Machine-learning estimates, not calculations

At the surrogate HSE06 level, I migration by the interstitial mechanism in ZrO2 [P21/c] (monoclinic, charge -1) shows a migration barrier of 1.68 eV. At the ML-estimated r²SCAN level, chromium interstitial migration in bulk 2H-WS2 [P6_3/mmc] (singly positive) shows a migration barrier of 0.94 eV. At the ML-estimated r²SCAN level, manganese interstitial migration in GaSb (gallium antimonide) (doubly positive) shows a migration barrier of 0.58 eV. At the surrogate r²SCAN level, Re migration by the interstitial mechanism in BN [F-43m] (zinc-blende, charge +1) shows a migration barrier of 2.25 eV. At the ML-estimated r²SCAN level, diffusion of magnesium-site strontium via magnesium vacancies in MgO (magnesium oxide) (doubly negative) shows a migration barrier of 2.46 eV. At the ML-r²SCAN level, diffusion of gallium-site niobium via gallium vacancies in GaP (gallium phosphide) (singly negative) shows a migration barrier of 2.18 eV. According to ML-r²SCAN, diffusion of aluminum-site tantalum via aluminum vacancies in AlAs (aluminum arsenide) (singly negative) has a migration barrier of 2.06 eV. At the ML-predicted r²SCAN level, cobalt interstitial migration in hexagonal La2O3 [P-3m1] (doubly positive) shows a migration barrier of 0.97 eV. According to ML-estimated HSE06, tungsten interstitial migration in bixbyite In2O3 [Ia-3] (doubly positive) has a migration barrier of 1.92 eV. At the estimated r²SCAN level, gold interstitial migration in corundum Al2O3 [R-3c] (triply positive) shows a migration barrier of 2.8 eV. At the ML-predicted HSE06 level, cobalt interstitial migration in ZnO (zinc oxide) (triply positive) shows a migration barrier of 1.32 eV. According to ML-predicted r²SCAN, tantalum interstitial migration in tetragonal SrTiO3 [I4/mcm] (doubly positive) has a migration barrier of 1.95 eV. According to ML-r²SCAN, germanium interstitial migration in bixbyite Sc2O3 [Ia-3] (doubly negative) has a migration barrier of 1.45 eV. According to ML-estimated r²SCAN, boron interstitial migration in cuprite Cu2O [Pn-3m] (triply positive) has a migration barrier of 0.9 eV. According to ML-predicted HSE06, bromine interstitial migration in ZnSe (zinc selenide) (singly negative) has a migration barrier of 0.93 eV. According to surrogate r²SCAN, La migration by the interstitial mechanism in ZnTe [F-43m] (zinc-blende, charge +3) has a migration barrier of 1.25 eV. At the ML-predicted r²SCAN level, Hf migration by the interstitial mechanism in SnO [P4/nmm] (tetragonal, charge +4) shows a migration barrier of 1.21 eV. At the ML-r²SCAN level, diffusion of titanium-site sulfur via titanium vacancies in C54 TiSi2 [Fddd] shows a migration barrier of 3.82 eV. According to surrogate r²SCAN, magnesium interstitial migration in orthorhombic Si2N2O [Cmc2_1] (net charge 0) has a migration barrier of 0.74 eV. At the surrogate r²SCAN level, barium interstitial migration in zircon-type HfSiO4 [I4_1/amd] (doubly positive) shows a migration barrier of 0.75 eV. At the ML-predicted HSE06 level, nitrogen interstitial migration in CdTe (cadmium telluride) (doubly negative) shows a migration barrier of 1.2 eV. According to ML-r²SCAN, tungsten interstitial migration in ordered zinc-blende In0.5Ga0.5As [P-4m2] (net charge +6) has a migration barrier of 1.87 eV. According to ML-estimated r²SCAN, tantalum interstitial migration in fluorite-type CaF2 [Fm-3m] (singly positive) has a migration barrier of 1.75 eV. According to ML-estimated r²SCAN, titanium interstitial migration in bulk 2H-WSe2 [P6_3/mmc] (doubly positive) has a migration barrier of 1.58 eV.